Surrogate-model predictions

Pm-3m YPd3(100) on Fd-3m Pd13Te3(100); estimated r²SCAN+rVV10; work of interfacial separation: 3.27 J m⁻²
Pmmn Ag3Sn(100) on Pm-3m ScPt(110); estimated r²SCAN+rVV10; work of interfacial separation: 1.99 J m⁻²